A fitted model's guesses for materials that may not exist (not calculations):

* monoclinic AlGeNdO₆Sr (space group C2/c), germanium on the neodymium site, growth conditions most conducive to defect formation: ML-r²SCAN with HSE06 band edges (remark: further charges may be stable) formation energy ΔEf with the Fermi level at the center of the bandgap 2.90 eV
* tetragonal F₇HgHoSZr (space group P4/nmm), native holmium interstitial, growth conditions most conducive to defect formation: ML-r²SCAN with HSE06 band edges (remark: further charges may be stable) formation energy ΔEf with the Fermi level at the center of the bandgap 3.64 eV
* monoclinic BNaO₃Sr (space group P2₁/c), hydrogen in an interstitial position: an ML model of the study of a defect (r²SCAN, against HSE06's band edges) (remark: further charges may be stable) defect formation energy at mid-gap under the most favorable growth conditions 1.57 eV
* monoclinic As₂Ca₁₀S₇ (space group P2₁/c), arsenic monovacancy, growth conditions most conducive to defect formation: ML-r²SCAN with HSE06 band edges (remark: further charges may be stable) formation energy ΔEf with the Fermi level at the center of the bandgap 0.22 eV